Estimated by a model fitted to DFT

Compound & Method & W_sep [J m⁻²] \\
\hline
film of CsCl-type YbIn (100) on oP10-CrB4 (101) & surrogate r2SCAN+rVV10 & 2.93 \\
I-42d AgGaTe2(110) on R-3m RbYS2(10-14) & surrogate r2SCAN+rVV10 & 0.43 \\